Estimated by a model fitted to DFT

P63mc InN(11-20) on Pnma LaYO3(001) was studied in estimated r²SCAN+rVV10, where its W$_{sep}$ equals 1.66 J/m^2.